ML estimates for materials that may not exist (not simulated directly)

[ML-r²SCAN] IrPdZnGa [F-43m], Pd and Zn on each other's sites, charge: 0: formation energy of a pair of neighbouring anti-site defects = 0.56 eV
[an ML model of the study of adsorption in HSE06+D4 (starting from r2SCAN+rVV10's structures)] Tm₂Ni₁₂Ge₇ [P-6, #174], (10-10) slab: S adsorption energy (HSE06+D4) = -2.52 eV
[ML-r2SCAN+rVV10] Rb3TbF6 [I4/mmm] (remark: 4f levels left out): estimated band gap Eg = 6.14 eV
[ML-HSE] SnGa₉ [I-4, #82]: estimated band gap Eg = 0.00 eV
[ML-r2SCAN+rVV10] Hf3GaN [Cmcm]: bulk modulus K = 174 GPa
[ML-r²SCAN] Hf3Rh5 on SiGe(110): specific interfacial energy = 0.33 J/m2
[ML-HSE06 with spin–orbit coupling] InₓGa₁₋ₓAs (x = 0.0625)/InP on a (110) InP substrate (remark: this method failed a lab check): valence band offset ΔEv (positive if lower in InP) = 0.56 eV
[ML-HSE] Rb₃AgZn₂F₉ [P-3m1, #164]: estimated band gap Eg = 0.10 eV
[ML-r²SCAN] Mg₄Pt₅Sn₆ [R3m, #160]: plasma frequency ωp = 5.72 eV
[ML-r²SCAN] Ta2Ti5MoC6 [P1]: estimated band gap Eg = 0.00 eV
[ML-r2SCANh] MgSnHgGeP₄ [P2₁/m, #11] (remark: without LO-TO splitting): ω_max(Γ) = 397 cm-1
[ML-r2SCAN+rVV10] amorphous Ir35Ta30Y21Ge14 oxide (remark: a learned potential made the glass): modulus of elasticity = 89 GPa
[ML-r2SCAN+rVV10] Ca₄LaAsSe₄ [I4/m, #87], (100) slab: valence band maximum below the vacuum level = 4.11 eV
[ML-r2SCAN+U] Ga₂CrSbO₇ [Imma, #74] (remark: without LO-TO splitting): ω_max(Γ) = 829 cm-1
[ML-r²SCAN] Pd₂SnAg [P4/mmm, #123]: estimated band gap Eg = 0.00 eV
[ML-r²SCAN] Ta₈C₄O₃N [R-3m, #166]: bulk modulus K = 273 GPa
[ML-r²SCAN] LiMgPtGe [F-43m, #216]: bulk modulus K = 105 GPa
[ML-BEEF-vdW, on RPBE's structures] PrAu₃Ge₂ [C2/m, #12], (111) slab: H adsorption energy (BEEF-vdW) = 0.03 eV
[ML-r²SCAN] NaLi2Sb [Pmmn], neutral Li vacancy, Li-rich: ΔEf = 1.38 eV
[ML-r2SCAN with HSE06 band edges] MgAl₂SiN₄ [I-42m, #121], Ga(Mg) (remark: further charges may be stable): (+/0) donor level above the valence band = 4.46 eV
[ML-r2SCAN+D4] C₂₀H₂O₁₀Ge₂₀Se₁₈ [P-1, #2]: bulk modulus K = 20.9 GPa
[an ML model of a dielectric-dependent hybrid with spin–orbit coupling] β-(AlₓGa₁₋ₓ)₂O₃ (x = 0.125)/β-(LuₓGa₁₋ₓ)₂O₃ (x = 0.375) on a (−201) β-Al₀.₇₅Ga₁.₂₅O₃ substrate (remark: this method failed a lab check): valence band offset ΔEv (positive if lower in β-Lu₀.₇₅Ga₁.₂₅O₃) = -0.34 eV
[ML-r2SCAN+rVV10] I4/mmm In(101) on P-4m2 Ga2AsP(100) [zincblende (110)] (remark: this method failed a lab check): work of separation per unit area = 0.90 J/m2
[ML-r²SCAN] Nb₉GeCl₄O₂₁F [Cmmm, #65]: effective hole mass = 3.3 m0